Estimated by a model fitted to DFT

1. 2H-AlN, complex formed by substitutional C on the N site and substitutional Zn on the Al site: estimated HSE06 (remark: shallow levels aren't counted) (+2/0) CTL above the VBM 1.11 eV
2. monoclinic InGaZnO4 in P2/m, complex formed by substitutional Ba on the Zn site and substitutional Sb on the Zn site, alloy in an ordered configuration: estimated HSE06 (remark: shallow levels aren't counted) (+3/+1) CTL above the VBM 2.11 eV
3. monoclinic HfO2 in P21/c, complex formed by a vacant Hf site and an interstitial Cu atom: estimated HSE06 binding energy Eb for Va(Hf)^-3 + Cu(i)^+2 → (Va(Hf)–Cu(i))^-1 (energy released on pairing) 4.41 eV
4. monoclinic HfZrO4 in Pc, complex formed by a vacant Hf site and an interstitial Co atom, alloy in an ordered configuration: ML-predicted HSE06 binding energy Eb for Va(Hf)^-3 + Co(i)^+2 → (Va(Hf)–Co(i))^-1 (energy released on pairing) 4.12 eV
5. MoS2 in P63/mmc, vanadium migration by the interstitial mechanism, bulk 2H, charge +2: ML-HSE06 migration barrier 1.43 eV
6. beta-Si3N4 in P63/m, complex formed by a vacant N site and a vacant Si site: ML-HSE06 (remark: shallow levels aren't counted) (-2/-3) CTL below the CBM 3.04 eV
7. ZrO2 in P21/c, B migration by the interstitial mechanism, monoclinic, charge -1: ML-predicted HSE06 migration barrier 1.74 eV
8. α-Al2O3 in R-3c, Si on O's site next to Zr on Al's site: ML-predicted HSE06 (remark: shallow levels aren't counted) (-1/-2) CTL above the VBM 7.21 eV